Crystal  Symmetry  Method  in-plane (ab) hole effective mass [mₑ]
potassium manganese scandium chloride (KMnScCl6)  No. 163  ML-r2SCAN+U+rVV10  13